In place of calculations or measurements, all entries below give a machine-learned model's estimate of what the named method would yield. Some random noise has been added.

If estimated HSE06 is used for Cl on O's site next to interstitial Al in anatase TiO2 (I41/amd), the resulting E$_b$ for neutral defects (energy cost of separating the pair) is -1.0 eV.
For the Ni_Al–Zr_Al complex in θ-Al₂O₃ (No. 12), the estimated HSE06 binding energy (positive if they attract) (between neutral defects) is 1.4 eV.
Going by estimated HSE06, the association energy (positive = bound) for neutral defects for a vacancy–cobalt defect pair (V_Si–Co_Hf) in HfSiO4 (I4_1/amd) should be about 0.12 eV.
In the estimated HSE06 description of a Sb–Zn defect pair (Sb(Zn)–Zn(i)) in wurtzite zinc monoxide (P63mc), the pair binding energy (isolated defects minus complex) for neutral defects is about 0.21 eV.
Method: estimated HSE06; property: binding energy (isolated defects minus complex) for neutral pair from neutral constituents; structure: a defect pair of Si replacing Se and Te replacing Se in 2H-tungsten diselenide; value: -0.01 eV.
Within the estimated HSE06 approximation, the binding energy E_b (neutral pair from neutral constituents, energy cost of separating the pair) for Ta_i–Br_O in beta-gallium oxide (C2/m, no. 12) takes the value -2.2 eV.
[estimated HSE06] The binding energy (positive if they attract) (between neutral defects) for a vacancy of B next to Bi on As's site in cubic BAs (F-43m) is 1.6 eV.
According to estimated HSE06, the pairing energy (neutral pair from neutral constituents, energy cost of separating the pair) for a complex of Ti at an interstitial site and Sb at the O position in θ-Al2O3 (C2/m) equals about 4.22 eV.
